Surrogate-model predictions

Within ML-r²SCAN+rVV10, LaZn(100) on a Sm(0001) substrate is found to have a work of separation of 2.08 J m⁻².

Within ML-r²SCAN+rVV10, Co₂FeAl(100) on a Cu₂ZnSnSe₄(100) substrate (remark: this method failed a lab check: work of separation) is found to have a work of separation of 2.52 J m⁻².

Within ML-r²SCAN+rVV10, I4/mmm Y2BiO2(001) on I-42d AgAlTe2(101) (remark: this method failed a lab check: work of separation) is found to have a work of separation of 1.96 J m⁻².

Within ML-r²SCAN+rVV10, LaPt₂(110) on an Al(100) substrate is found to have a work of separation of 2.98 J m⁻².

Cd(0001) on YSi(111) (CrB structure) was studied in ML-r²SCAN+rVV10 (remark: this method has passed no lab check, and failed one on pairs that react), where its work of separation equals 1.33 J m⁻².

Tc(101̄0) on a cubic GeTe(100) substrate was studied in ML-r²SCAN+rVV10 (remark: this method failed a lab check: work of separation), where its work of separation equals 2.64 J m⁻².

Within ML-r²SCAN+rVV10, MnAl(001) on a Ta₂B(101) substrate is found to have a work of separation of 4.56 J m⁻².

FePd(001) on a ThSe(100) substrate was studied in ML-r²SCAN+rVV10, where its work of separation equals 2.68 J m⁻².

Within ML-r²SCAN+rVV10, ScAl₃(100) on a CoGe(001) substrate is found to have a work of separation of 3.89 J m⁻².

CoPt(100) on a RbCaF₃(110) substrate was studied in ML-r²SCAN+rVV10 (remark: this method failed a lab check: work of separation), where its work of separation equals 0.88 J m⁻².

Within ML-r²SCAN+rVV10, Pm-3m PrHg(110) on Fm-3m Mg2Ge(110) (remark: this method failed a lab check: work of separation) is found to have a work of separation of 1.55 J m⁻².

Within ML-r²SCAN+rVV10, Sc₅Si₃(0001) on a CaF₂(111) substrate (remark: this method failed a lab check: work of separation) is found to have a work of separation of 0.89 J m⁻².

Fe₃Al(100) on a Ho(101̄0) substrate was studied in ML-r²SCAN+rVV10, where its work of separation equals 3.36 J m⁻².

NiAs(101̄0) on a CuAl(112̄) substrate was studied in ML-r²SCAN+rVV10, where its work of separation equals 2 J m⁻².

Within ML-r²SCAN+rVV10, MoSi₂(101) on a PrHg(110) substrate is found to have a work of separation of 2.57 J m⁻².

ZrSiSe(001) on a monoclinic Al₂O₃(100) substrate was studied in ML-r²SCAN+rVV10 (remark: this method failed a lab check: work of separation), where its work of separation equals 0.3 J m⁻².

Within ML-r²SCAN+rVV10, the La(001)/Mo-ended CuAl2-structured Mo₂B(001) interface (remark: this method has passed no lab check, and failed one on pairs that react) is found to have a work of separation of 2.9 J m⁻².

Within ML-r²SCAN+rVV10, P63/mmc WB2(0001) on R-3m PtTe(0001) is found to have a work of separation of 2.24 J m⁻².

Within ML-r²SCAN+rVV10, P6/mmm SrPd5(10-10) on I41/a SrZnF4(001) (remark: this method failed a lab check: work of separation) is found to have a work of separation of 0.8 J m⁻².

Im-3m W(110) on Pna21 MgGeN2(010) was studied in ML-r²SCAN+rVV10 (remark: this method failed a lab check: work of separation), where its work of separation equals 2.85 J m⁻².

P-6m2 NbN(10-10) on Fm-3m K2Se(111) was studied in ML-r²SCAN+rVV10 (remark: this method failed a lab check: work of separation), where its work of separation equals 0.48 J m⁻².

Within ML-r²SCAN+rVV10, Mo₅Ge₃(101) on a LuMg(110) substrate is found to have a work of separation of 3.13 J m⁻².

Pm-3m RuAl(100) on Cmc21 MoP2(010) was studied in ML-r²SCAN+rVV10, where its work of separation equals 4.92 J m⁻².

Within ML-r²SCAN+rVV10, Nb(110) on SrO(110) (rock salt structure) (remark: this method failed a lab check: a work of adhesion's change between two substrates) is found to have a work of separation of 2.03 J m⁻².

MnGa(001) on a cubic LaAlO₃(100) substrate was studied in ML-r²SCAN+rVV10 (remark: this method failed a lab check: work of separation), where its work of separation equals 2.25 J m⁻².

Within ML-r²SCAN+rVV10, NbRh₃(111) on a Co₂FeAl(111) substrate is found to have a work of separation of 4.1 J m⁻².

hexagonal La(0001) on a BaS(100) substrate was studied in ML-r²SCAN+rVV10 (remark: this method failed a lab check: work of separation), where its work of separation equals 0.81 J m⁻².

Within ML-r²SCAN+rVV10, ZrOS(100) on a BeTe(110) substrate is found to have a work of separation of 1.09 J m⁻².

Nb₃B₂(100) on an AuZn(110) substrate was studied in ML-r²SCAN+rVV10, where its work of separation equals 3.2 J m⁻².

LiPb(101̄1) on a LuIr₂(100) substrate was studied in ML-r²SCAN+rVV10, where its work of separation equals 2.52 J m⁻².

the Cu₃Au(111)/Sr-ended cubic perovskite-structured SrMoO₃(001) interface was studied in ML-r²SCAN+rVV10 (remark: this method has passed no lab check, and failed one on pairs that react), where its work of separation equals 1.27 J m⁻².

Al(100) on a ScGe₂(021) substrate was studied in ML-r²SCAN+rVV10, where its work of separation equals 1.89 J m⁻².